Predictions of a model fitted to DFT for real and hypothetical materials (not simulated directly)

ML-r2SCAN meta-GGA run on triclinic magnesium beryllium cadmium sulfide Mg3Be5Cd2S10 [P1], T/K = 300 finished: isotopically pure lattice thermal conductivity = 8.9 W/(m K)
ML-r2SCAN meta-GGA run on C18H16O4 [I4/mmm], at 300 K finished: isotopically pure lattice thermal conductivity = 2.07 W/(m K)
ML-r²SCAN+rVV10 run on triclinic Zn8Se7O [P-1], T/K = 300 finished: isotopically pure lattice thermal conductivity = 5.4 W/(m K)
ML-r2SCAN meta-GGA run on cubic strontium tantalum niobium fluoride Sr2TaNbF14 [Pa-3], T/K = 300 finished: isotopically pure lattice thermal conductivity = 0.81 W/(m K)
ML-r²SCAN+rVV10 run on triclinic rubidium sodium tantalum sulfide Rb2NaTaS4 [P-1], T/K = 300 finished: isotopically pure lattice thermal conductivity = 0.44 W/(m K)
ML-r2SCAN meta-GGA run on rhombohedral lithium bismuth sulfide Li3BiS3 [R-3], T/K = 300 finished: isotopically pure lattice thermal conductivity = 1.71 W/(m K)
ML-r2SCAN meta-GGA run on rhombohedral MoRe2HfCa3N8 [R3] finished: mean lattice thermal conductivity with one isotope of each element at 300 K by the Boltzmann equation in r2SCAN = 10.7 W/(m K)
ML-r2SCAN meta-GGA run on Li5BrO6 [C2/m], temperature: 300 finished: mean lattice thermal conductivity with one isotope of each element at 300 K by the Boltzmann equation in r2SCAN = 4.4 W/(m K)